Calculated results with some random noise added

| Compound | Symmetry | Case | Functional | Remark | Result |
|---|---|---|---|---|---|
| monoclinic ZrO2 | P21/c | Ti on Zr's site next to interstitial O | approximate HSE06 | the host may rearrange around Ti_Zr–O_i(-3) | transition level below conduction band (-2/-3) 1.32 eV |
| α-quartz SiO2 | - | As_Si-V_Si complex | approximate HSE06 | As_Si–v_Si(-1) has rearranged away from the named sites; the host may rearrange around As_Si–v_Si(-1) | distance of the 0/-1 level below the conduction band 4.29 eV |
| wurtzite GaN | - | C_Ga-Sn_Ga complex | approximate HSE06 | - | +2/0 transition level relative to the CBM (downward) 1.49 eV |
| cuprite Cu2O | - | Mg on Cu's site | approximate HSE06 | the host may rearrange around Mg_Cu(-1) | ε(0/-1) measured down from the conduction band edge 0.26 eV |